Machine-learning estimates, not calculations

estimated r2SCAN run on YOF [R-3m], interstitial Na atom [+1], rhombohedral finished: long-range migration barrier = 1.75 eV